Surrogate-model predictions

palladium(100) on Ir₂Si(001) / surrogate r2SCAN+rVV10 / work of separation 3.72 J/m²